Approximate values from a learned model for known or invented materials (not simulated directly):

Calculations on the LaLuO3/SrSnO3 heterojunction on NaNbO3(001) with an ML model of a dielectric-dependent hybrid + SOC (remark: this method failed a lab check) yield an electron barrier from the first layer into the second of -3.12 eV.
With an ML model of a dielectric-dependent hybrid + SOC, we obtain for the KTaO3/SrHfO3 heterojunction on Sr0.5Pb0.5ZrO3(001) (remark: this method failed a lab check) an electron barrier from the first layer into the second of 2.38 eV.
With an ML model of a dielectric-dependent hybrid + SOC, we obtain for NaNbO3/NaTa0.5Sb0.5O3 on KTaO3(001) (remark: this method failed a lab check) an electron barrier from the first layer into the second of 1.06 eV.
With an ML model of a dielectric-dependent hybrid + SOC, we obtain for AgTaO3/SrZr0.75Sn0.25O3 on KTaO3(001) (remark: this method failed a lab check) an electron barrier from the first layer into the second of 2.09 eV.
With an ML model of a dielectric-dependent hybrid + SOC, we obtain for the BaxSr1−xZrO3 (x = 0.5)/LaLuO3 heterojunction on GdScO3(001) (remark: this method failed a lab check) an electron barrier from the first layer into the second of 1.97 eV.
Calculations on the CaZrO3/SrSnO3 heterojunction on SrTiO3(001) with an ML model of a dielectric-dependent hybrid + SOC (remark: this method failed a lab check) yield an electron barrier from the first layer into the second of -1.93 eV.
With an ML model of a dielectric-dependent hybrid + SOC, we obtain for the BaZrxTi1−xO3 (x = 0.75)/NaNbO3 heterojunction on K0.5Na0.5NbO3(001) (remark: this method failed a lab check) an electron barrier from the first layer into the second of -0.91 eV.
With an ML model of a dielectric-dependent hybrid + SOC, we obtain for the β-AlInxGa1−xO3 (x = 0.25)/β-Al1.5In0.25Ga0.25O3 heterojunction on β-Al1.25Ga0.75O3(001) (remark: this method failed a lab check) an electron barrier from the first layer into the second of 0.37 eV.